# Output of a DFT surrogate for known or invented materials (not first-principles results)

Within ML-HSE06 + SOC, MgS0.75Se0.125Te0.125/In0.3125Al0.125Ga0.5625As0.625P0.375 on GaAs(110) (remark: this method failed a lab check) is found to have an electron barrier from the first layer into the second of -0.38 eV.
EuGa2Se2S2 (Cccm) was studied in ML-r2SCAN meta-GGA, where its electronic permittivity by r2SCAN equals 6.04.
In2MoAsN3 (P1) was studied in ML-HSE06 with spin-orbit coupling where it matters, averaged at 300 K, over all directions, where its mean hole mass in HSE06 equals 0.67 mₑ.
BaEu2I6 (P-31m) was studied in ML-r2SCAN and r2SCAN+rVV10, where its static dielectric constant equals 6.6.